A fitted model's guesses for materials that may not exist

| Crystal | Symmetry | Functional | Linear birefringence |
|---|---|---|---|
| TiMn2AlVO10 | P2/c | ML-HSE | 0.300 |
| Na₂ZrTeO₆ | P-6m2 | ML-r²SCAN | 0.176 |
| Gd8W9Mo3S48 | R3 | ML-HSE06, of the electrons alone, at long wavelengths | 0.027 |
| KPd₂S₃ | R-3m | ML-HSE | 1.120 |
| Bi₇Ti₅O₁₈ | P1 | ML-HSE06, on the structure from r²SCAN+U, of the electrons alone, at long wavelengths | 0.237 |
| KCaH3 | Pm-3m | ML-HSE | 0.000 |
| Fr₂MnF₆ | Fm-3m | ML-r²SCAN+U and HSE06 | 0.003 |
| Ti2MnFe2SO13 | Cmmm | ML-r²SCAN+U and HSE06 | 0.328 |